Rough figures, taken from calculations and perturbed at random

{"formula": "h-BN", "sg": "P63/mmc", "case": "V_N-H_i complex", "xc": "approximate HSE06", "pair binding energy (v_N(+1) + H_i(+1) → v_N–H_i(+2)) [eV]": 0.19}
{"formula": "4H-SiC", "case": "sulfur at a carbon site beside substitutional nitrogen on the carbon sublattice", "xc": "approximate HSE06", "binding energy of the +3 complex [eV]": -0.89}
{"formula": "wurtzite GaN", "sg": "P63mc", "case": "C occupying one Ga site as a nearest neighbour of an extra N atom between lattice sites", "xc": "approximate HSE06", "transition level below conduction band (+3/+2) [eV]": 2.68}
{"formula": "SrTiO3", "case": "mobile interstitial Mn [+2], tetragonal, unpaired electrons: 3", "xc": "approximate HSE06", "remark": "If the spin changes on the way, to 5 unpaired electrons, the barrier in r2SCAN in the smaller cell could be as low as 1.53 eV", "long-range migration barrier (in all three dimensions) [eV]": 1.98}
{"formula": "wurtzite AlN", "case": "Be substituting for Al paired with Hf in place of one Al atom", "xc": "approximate HSE06", "transition level above valence band (0/-1) [eV]": 5.12}
{"formula": "ZrSiO4", "sg": "I41/amd", "case": "F on O's site next to a vacancy of Si", "xc": "approximate HSE06", "remark": "F_O–v_Si can rearrange into a lower defect; the host may rearrange around v_Si(-1); v_Si can rearrange into a lower defect", "association energy for F_O(+1) + v_Si(-1) → F_O–v_Si(0) [eV]": 1.65}
{"formula": "monoclinic HfO2", "case": "complex of Ca at a Hf site and substitutional Y on the Hf sublattice", "xc": "approximate HSE06", "binding energy when E_F lies at the conduction band's bottom [eV]": -0.17}
{"formula": "α-Al2O3", "case": "N_O-Zn_Al pair", "xc": "approximate HSE06", "remark": "the host may rearrange around N_O–Zn_Al(+3)", "charge transition level (+3/+2) below the conduction band minimum [eV]": 7.49}
{"formula": "beta-Si3N4", "sg": "P63/m", "case": "Ge on Si's site next to Si on N's site", "xc": "approximate HSE06", "remark": "Ge_Si–Si_N can rearrange into a lower defect", "equilibrium binding energy at the valence band's top [eV]": 2.98}
{"formula": "α-quartz SiO2", "case": "As on Si's site next to Mg on Si's site", "xc": "approximate HSE06", "remark": "the host may rearrange around As_Si–Mg_Si(+2); the host may rearrange around Mg_Si(+1); a lower state of Mg_Si(+1) may be missing", "energy gain upon As_Si(+1) + Mg_Si(+1) → As_Si–Mg_Si(+2) [eV]": 0.27}
{"formula": "HfZrO4", "sg": "Pc", "case": "single W atom replacing Hf next to the Mg-on-Hf substitution, an ordered alloy", "xc": "approximate HSE06", "remark": "the host may rearrange around Mg_Hf–W_Hf(+2)", "ε(+2/+1) − E_V [eV]": 1.41}
{"formula": "diamond cubic Si", "sg": "Fd-3m", "case": "interstitial Co", "xc": "approximate HSE06", "transition level below conduction band (+1/0) [eV]": 0.22}
{"formula": "YOF", "sg": "R-3m", "case": "Sc_Y bound to a nearest-neighbour Y vacancy in charge state -3, rhombohedral", "xc": "approximate r2SCAN", "migration barrier (within the (0 0 1) plane) [eV]": 2.91}
{"formula": "zinc-blende GaP", "sg": "F-43m", "case": "missing P atom beside the Ga vacancy", "xc": "approximate HSE06", "remark": "the host may rearrange around v_Ga–v_P(-4)", "-3/-4 level relative to the VBM [eV]": 1.99}
{"formula": "rutile TiO2", "sg": "P42/mnm", "case": "substitutional Mg on the Ti sublattice beside substitutional Ga on the Ti sublattice", "xc": "approximate HSE06", "remark": "sensitive to the host's soft mode; Ga_Ti–Mg_Ti(0) may not be converged", "binding energy of the pair in charge state 0 [eV]": 0.26}
{"formula": "WS2", "sg": "P63/mmc", "case": "migration of interstitial Pd, bulk 2H, charge 0", "xc": "approximate HSE06", "rate-limiting migration barrier (within the (0 0 1) plane) [eV]": 0.85}